ML-r²SCAN gives orthorhombic Ti4Ni3Mo3H2C8 (Cmc21) a reflectance (450 nm) of 48.1 %.